# A fitted model's guesses for known or invented materials (not calculations)

Q: What does ML-r2SCAN give for the (010) facet of hafnium selenite (space group P2<sub>1</sub>/c)?
A: The predicted surface gap is 4.2 eV.

Q: What does ML-r2SCAN give for the (010) surface of Sr2YRuO6 (space group P21/c)?
A: The predicted surface gap is 0.9 eV.